Properties predicted by machine learning for materials that may not exist (not calculations)

When TaAl2B4 (P4/mmm) is calculated with ML-r2SCAN, the modulus of rigidity is 125 GPa.

When Mo2CH2(0001) (P-3m1) is calculated with ML-r2SCAN, the vacuum work function is 4.37 eV.

When Sn0.59Zn0.21In0.2O1.69 glass is calculated with ML-r2SCAN+rVV10 (remark: a learned potential made the glass), the formation energy relative to the pure elements is -1.73 eV/atom.

We ran ML-r2SCAN on La3Sn7Ir3Rh8 (I4mm) and found that its modulus of rigidity is 54 GPa.

We ran ML-r2SCAN on a neutral missing oxygen atom in Ni3Ga4O9 (P-1) (O-rich limit) and found that its energy of formation is 4.36 eV.

We ran ML-r2SCAN+rVV10 on a neutral I vacancy in C10H6I2 (Cc) (I-rich) and found that its energy of formation is 1.85 eV.

When In0.25Ga0.75P0.3125Sb0.6875/InP on InAs(001) is calculated with ML-HSE06 with spin–orbit coupling (remark: this method failed a lab check), the barrier height for electrons going from In0.25Ga0.75P0.3125Sb0.6875 to InP is -0.16 eV.

When SrFe31 (Fm-3m) is calculated with ML-r2SCAN, the ħω_p is 3.87 eV.